Machine-learning estimates, not calculations

| formula | symmetry | system | functional | remark | result |
|---|---|---|---|---|---|
| α-Al2O3 | R-3c | Ba on Al's site next to Ge on Al's site | surrogate HSE06 hybrid DFT | - | pairing energy (Ba$_{\mathrm{Al}}^{-}$ + Ge$_{\mathrm{Al}}^{-}$ → (Ba$_{\mathrm{Al}}$–Ge$_{\mathrm{Al}}$)$^{2-}$, positive if bound) -0.06 eV |
| monoclinic gallium(III) oxide | - | (Zr$_{\mathrm{Ga}}$ + K$_{\mathrm{Ga}}$) complex | estimated HSE06 hybrid DFT | - | pairing energy (K$_{\mathrm{Ga}}^{+}$ + Zr$_{\mathrm{Ga}}^{+}$ → (K$_{\mathrm{Ga}}$–Zr$_{\mathrm{Ga}}$)$^{2+}$, positive if bound) -0.02 eV |
| hexagonal gallium(III) nitride | - | (Fe$_{\mathrm{i}}$ + Y$_{\mathrm{Ga}}$) complex | ML-estimated HSE06 hybrid DFT | shallow levels aren't counted | trap level E$_t$ − E$_v$ (+/2+) 0.93 eV |
| monoclinic IGZO | P2/m, No. 10 | (Sn$_{\mathrm{Ga}}$ + La$_{\mathrm{Zn}}$) complex, ordered mixed crystal | ML-HSE06 hybrid DFT | - | pairing energy (La$_{\mathrm{Zn}}^{+}$ + Sn$_{\mathrm{Ga}}^{+}$ → (La$_{\mathrm{Zn}}$–Sn$_{\mathrm{Ga}}$)$^{2+}$, positive if bound) -0.29 eV |
| rock-salt titanium monocarbide | - | vacancy-mediated platinum diffusion on the titanium sublattice | ML-estimated r2SCAN meta-GGA | - | migration barrier 5.09 eV |
| 4H-silicon carbide | - | (Be$_{\mathrm{i}}$ + Cl$_{\mathrm{C}}$) complex | ML-HSE06 hybrid DFT | - | pairing energy (neutral pair from neutral constituents, positive if bound) 1.28 eV |
| bixbyite indium(III) oxide | - | (S$_{\mathrm{O}}$ + K$_{\mathrm{In}}$) complex | ML-predicted HSE06 hybrid DFT | shallow levels aren't counted | trap level E$_t$ − E$_v$ (2+/4+) 1.26 eV |
| c-silicon | - | (Sc$_{\mathrm{Si}}$ + B$_{\mathrm{Si}}$) complex | estimated HSE06 hybrid DFT | shallow levels aren't counted | trap level E$_t$ − E$_v$ (0/+) 0.05 eV |
| cubic boron arsenide | F$\bar{4}$3m, No. 216 | (O$_{\mathrm{i}}$ + Se$_{\mathrm{As}}$) complex | ML-predicted HSE06 hybrid DFT | - | pairing energy (neutral pair from neutral constituents, positive if bound) 0.18 eV |
| cubic carbon | Fd$\bar{3}$m, No. 227 | (Fe$_{\mathrm{i}}$ + C$_{\mathrm{i}}$) complex | estimated HSE06 hybrid DFT | shallow levels aren't counted | trap level E$_t$ − E$_v$ (+/2+) 0.21 eV |
| MgO | Fm-3m | Pd migration by the interstitial mechanism, rock-salt, charge +1 | ML-HSE06 hybrid DFT | - | migration barrier 0.49 eV |
| hexagonal lanthana | - | (Mo$_{\mathrm{La}}$ + Hf$_{\mathrm{La}}$) complex | ML-predicted HSE06 hybrid DFT | - | pairing energy (Hf$_{\mathrm{La}}^{+}$ + Mo$_{\mathrm{La}}^{2+}$ → (Hf$_{\mathrm{La}}$–Mo$_{\mathrm{La}}$)$^{3+}$, positive if bound) 0.16 eV |
| ZnTe | F-43m | La on Zn's site next to a vacancy of Te | ML-predicted HSE06 hybrid DFT | - | pairing energy (La$_{\mathrm{Zn}}^{+}$ + Va$_{\mathrm{Te}}^{2+}$ → (La$_{\mathrm{Zn}}$–Va$_{\mathrm{Te}}$)$^{3+}$, positive if bound) -0.23 eV |
| HfSiO4 | I41/amd | Se migration by the vacancy mechanism, zircon-type, on O's site, paired with a vacancy of O, charge 0 | surrogate HSE06 hybrid DFT | - | migration barrier 4.37 eV |
| ZrSiO4 | I41/amd | Be on Zr's site next to Cd on Si's site | ML-HSE06 hybrid DFT | shallow levels aren't counted | trap level E$_t$ − E$_v$ (2-/-) 1.63 eV |
| HfZrO4 | Pc | C on O's site next to interstitial Mn, an ordered alloy | ML-predicted HSE06 hybrid DFT | shallow levels aren't counted | trap level E$_t$ − E$_v$ (-/0) 3.42 eV |